Surrogate-model predictions

Within surrogate DFT-HSE06, interstitial C next to interstitial O in MgO (space group Fm-3m) is found to have a binding energy E<sub>b</sub> for neutral pair from neutral constituents (positive means attraction) of 1.36 eV. Within ML-estimated DFT-HSE06, Ca on Hf's site next to interstitial C in monoclinic HfO2 (space group P21/c) is found to have a binding energy E<sub>b</sub> for Ca<sub>Hf</sub> (q = -2) + C<sub>i</sub> (q = +4) -> (Ca<sub>Hf</sub>–C<sub>i</sub>) (q = +2) (positive means attraction) of 2.74 eV. Within surrogate DFT-HSE06, In<sub>Si</sub>–Li<sub>i</sub> in β-Si<sub>3</sub>N<sub>4</sub> is found to have a binding energy E<sub>b</sub> for E<sub>F</sub> at midgap (positive means attraction) of 0.8 eV. Sc<sub>Si</sub>–O<sub>i</sub> in 4H-SiC (space group P6<sub>3</sub>mc) was studied in ML-DFT-HSE06, where its binding energy E<sub>b</sub> for Sc<sub>Si</sub> (q = -1) + O<sub>i</sub> (q = 0) -> (Sc<sub>Si</sub>–O<sub>i</sub>) (q = -1) (positive means attraction) equals 0.73 eV.